Estimates, from a fitted model

For each compound: ML-estimated Hill shear modulus [GPa]; ML-estimated characteristic Debye temperature [K]; ML-estimated bulk modulus K [GPa]; ML-estimated thermal conductivity κ [W/mK]
C2CeHf2Si: 100, 390, 150, 14.8
AuCo [P4/mmm, tetragonal]: 54, 250, 170, 47.8
Bi2CdO16Si3Ti3: 59, 460, 120, 1.55
Nd1.94Y0.06O3: 51, 370, 140, 2.94
Mn3Ga2(SiO4)3: 84, 630, 170, 3.64
CoFeIr: 89, 330, 210, 34.1
NdTe0.1Zn0.9: 26.9, 220, 53, 7.9
AlCHf3N: 126, 430, 190, 17.5
Al2Nb: 93, 530, 140, 25.7
H9InNi3 [P42/n, tetragonal]: 36.2, 420, 75, 24.8
Br3Hg3I3In: 6.5, 100, 15, 0.294
Nb3C2: 142, 560, 260, 32.1
GeO6Sr2Zr: 92, 540, 170, 4.76
Ni4AlN3: 71, 440, 190, 21.9
tellurium hexafluoride: 7.7, 180, 9, 1.91
Br6Cd3I3P: 7.3, 120, 16, 0.453